Neural-network predictions for materials that may not exist (not simulated directly):

compound	space group	functional	remark	result
rhombohedral Al₅Mn₂	#166	ML-r²SCAN	-	ρ(300 K) 38 μΩ cm
YInO3	Ibca	ML-HSE06	-	clamped-ion dielectric permittivity ε(∞) 3.8
monoclinic Ac₂(HAsO₃)₃·H₂O	#15	ML-HSE06	-	estimated bandgap energy 6.3 eV
non-crystalline Ge₂₂Te₅₇Se₂₁ (at.%)	-	ML-r2SCAN+rVV10	a learned potential made the glass	density (d) 5.1 g/cc